According to ML-r2SCAN+rVV10 with HSE06 band edges, KErS₂(101̄4) covered by CaO(100) (remark: 4f levels left out) has a valence band discontinuity ΔE_v (positive if higher in CaO) of -1.03 eV. According to ML-r2SCAN+rVV10 with HSE06 band edges, R-3m Bi2Te3(0001) on P-3m1 SnS2(0001) has a valence band discontinuity ΔE_v (positive if higher in Bi₂Te₃) of 1.78 eV.